These calculated values have been blurred a little, so none is exact.

Turning to the LiNbO2 (0001)/FeP2 (001) heterointerface, the approximate r2SCAN+rVV10 with HSE06 band edges CBM of LiNbO2 relative to FeP2 amounts to about 1.6 eV.
The CBM of CaCO3 relative to MoSe2 obtained with approximate r2SCAN+rVV10 with HSE06 band edges for the CaCO3 (0001)/MoSe2 (0001) heterointerface is about 3.71 eV.
If you need the CBM of CuInTe2 relative to InGaAs2 for the CuInTe2 (001)/InGaAs2 (100) [zincblende (110)] heterointerface, approximate r2SCAN+rVV10 with HSE06 band edges gives 0.4 eV.
As for the ZrGeO4 (112)/V2O5 (001) heterointerface, the CBM of ZrGeO4 relative to V2O5 with approximate r2SCAN+rVV10 with HSE06 band edges comes out at 3.89 eV.
The approximate r2SCAN+rVV10 with HSE06 band edges prediction for the CBM of InSe relative to SrY2O4 of P63/mmc InSe(0001) on Pnma SrY2O4(001) is -3.2 eV.
Applied to the BaAu2P4 (001)/hexagonal CdSe (10-10) heterointerface, approximate r2SCAN+rVV10 with HSE06 band edges gives the CBM of BaAu2P4 relative to CdSe as -0.60 eV.
What does approximate r2SCAN+rVV10 with HSE06 band edges give for the CBM of SnO relative to Ta3N5 of the SnO (001)/Ta3N5 (110) heterointerface? -0.09 eV.
